Surrogate-model predictions

* film of L12 NbIr3 (110) on tetragonal Ga2AsP (112) [zincblende (110)]: estimated r2SCAN+rVV10 (remark: this method failed a lab check: work of separation) ideal work of separation 3.69 J m-2
* Ti-terminated 312 MAX-structured Ti3SiC2 (0001) covered by Ga (010): estimated r2SCAN+rVV10 (remark: this method has passed no lab check, and failed one on pairs that react) ideal work of separation 3.68 J m-2
* C2/c YNbO4(22-1) on F-43m AlP(111)B: estimated r2SCAN+rVV10 ideal work of separation 1.34 J m-2
* film of A15 Cr3Si (100) on hexagonal SrAg5 (10-10): estimated r2SCAN+rVV10 ideal work of separation 2.25 J m-2